{"formula": "cubic BeS(110) with a cubic LaP(100) overlayer", "xc": "ML-r2SCAN+rVV10 with HSE06 band edges", "hole barrier from the film into the substrate [eV]": 2.39}
{"formula": "CrCoPt2", "sg": "P4/mmm", "case": "Cr migration by the interstitial mechanism, path: the easiest", "xc": "ML-r2SCAN on a learned potential's paths", "migration energy [eV]": 0.85}
{"formula": "amorphous SiAlOxNy (Si:Al = 51:49, O:N = 76:24)", "xc": "ML-DFT-r2SCAN", "remark": "a learned potential made the glass", "energy of formation per atom [eV/atom]": -2.49}
{"formula": "amorphous Ta0.88Bi0.12O2.38", "xc": "ML-r2SCAN+rVV10", "remark": "a learned potential made the glass", "ΔE_form [eV/atom]": -2.89}